Estimated by a model fitted to DFT

beta-Ga2O3 [C2/m], N on O's site next to interstitial Cl / ML-predicted HSE06 (remark: shallow levels aren't counted) / transition level for +1/0 relative to the VBM: 1.59 eV
monoclinic ZrO2 [P21/c], tungsten substituting for zirconium beside a Li_Zr substitution / ML-predicted HSE06 (remark: shallow levels aren't counted) / +1/-1 level relative to the VBM: 1.28 eV
α-quartz SiO2, nearest-neighbor pair of a K interstitial and a missing O atom / estimated HSE06 (remark: shallow levels aren't counted) / thermodynamic +1/0 level above the valence band: 6.05 eV
4H-SiC, Sn at a Si site paired with a V_Si vacancy / ML-predicted HSE06 (remark: shallow levels aren't counted) / transition level for -2/-3 relative to the VBM: 2.71 eV
monoclinic HfO2 [P21/c], Sr on the Hf site beside Cd in place of one Hf atom / ML-HSE06 (remark: shallow levels aren't counted) / E(-1/-2) − E_VBM: 1.16 eV
α-Al2O3 [R-3c], nearest-neighbor pair of a vacant Al site and Ni substituting for Al / ML-estimated HSE06 (remark: shallow levels aren't counted) / thermodynamic 0/-1 level above the valence band: 1.51 eV
Hf0.5Zr0.5O2 in hafnia's polar orthorhombic form, with Hf and Zr in alternate (001) planes, extra, interstitial hydrogen atom beside indium substituting for zirconium / ML-predicted HSE06 (remark: shallow levels aren't counted) / E(+1/0) − E_VBM: 0.46 eV
wurtzite AlN, substitutional Li on the Al sublattice next to a Mn atom occupying an Al site / ML-estimated HSE06 (remark: shallow levels aren't counted) / thermodynamic +1/0 level above the valence band: 0.75 eV
zinc-blende SiGe, N_Ge-Fe_i pair, an ordered alloy / surrogate HSE06 (remark: shallow levels aren't counted) / position of the 0/-1 level above the VBM: 0.87 eV
bixbyite In2O3 [Ia-3], single H interstitial in the first coordination shell of the N interstitial / ML-HSE06 (remark: shallow levels aren't counted) / transition level for +2/0 relative to the VBM: 1.43 eV
zircon, ZrSiO4, C on O's site next to interstitial K / surrogate HSE06 (remark: shallow levels aren't counted) / transition level above valence band (+5/+3): 2.08 eV
diamond, Ag on C's site next to Sn on C's site / surrogate HSE06 (remark: shallow levels aren't counted) / transition level for -1/-2 relative to the VBM: 5.04 eV
hexagonal La2O3, F_O-Zr_La pair / ML-estimated HSE06 (remark: shallow levels aren't counted) / transition level above valence band (0/-2): 5.03 eV
wurtzite GaN, nearest-neighbour pair of an interstitial Co atom and P substituting for N / estimated HSE06 (remark: shallow levels aren't counted) / +3/+2 ionization level above the VBM: 0.33 eV
wurtzite ZnO [P63mc], C atom occupying an O site beside Ag in place of one Zn atom / estimated HSE06 (remark: shallow levels aren't counted) / transition level above valence band (+5/+3): 0.19 eV
2H-MoS2 [P63/mmc], nearest-neighbour configuration of a single N atom replacing S and one Sn atom in place of a host Mo atom / ML-predicted HSE06 (remark: shallow levels aren't counted) / transition level above valence band (-1/-2): 0.95 eV
bulk hexagonal BN, single H interstitial immediately neighbouring substitutional Ga on the B site / ML-estimated HSE06 (remark: shallow levels aren't counted) / ε(+1/-1) referenced to the valence band edge: 2.96 eV
tungstenite (WS2) [P63/mmc], C_W-Ni_W pair / ML-HSE06 (remark: shallow levels aren't counted) / transition level above valence band (0/-1): 0.39 eV
Si2N2O [Cmc21], C occupying one N site immediately neighbouring the Ni interstitial / ML-estimated HSE06 (remark: shallow levels aren't counted) / energy of the +1/0 transition above the valence band top: 1.88 eV